Estimates, from a fitted model

# ML-estimated rigidity modulus [GPa]; ML-estimated incompressibility [GPa]
Mn₀.₂₂₁₃Ti₀.₆₆₃₈Cr₀.₁₁₂O₀.₀₀₁₈ = 54, 130
Sr₀.₆₃LiSn₁.₃₇O₄ = 73, 130
SrGd₂B₂O₇ (I4/mmm) = 54, 130
bromine trichloride = 4.41, 7.0
Mn₂MgB₂ = 100, 120
PtC₀.₂₄₇₅Ir₀.₇₄₂₅ = 102, 300
cesium dibromochloride = 4.37, 9
LiInGa₀.₅Rh₃.₅O₈ = 57, 180
cobalt(III) bromide (P6₃/m) = 8.4, 14
CaEu2 = 8.5, 13
Ti3Si0.36Ge0.64C2 = 133, 180
Pr₄.₉₅Sm₀.₀₅Si₃ = 32.6, 59
Pb₀.₀₇Bi₀.₉₃ (P6₃/mmc) = 11.4, 37
Ta₂Mn₃O₁₁ = 110, 190
Y₀.₁₁Er₀.₈₉PO₄ = 65, 150
Fe₀.₅₅Ni₀.₄₅ = 64, 160